| formula | functional | remark | work per unit area to separate the interface into two free surfaces [J/m²] |
|---|---|---|---|
| P63/mmc Ti(10-10) on P63/mmc Ti(0001) | ML-r2SCAN+rVV10 | this method failed a lab check | 4.41 |
| TaNi₂ (001)/trigonal SiO₂ (10-11) interface, lattice match 2 | ML-r2SCAN+rVV10 | this method failed a lab check | 2.59 |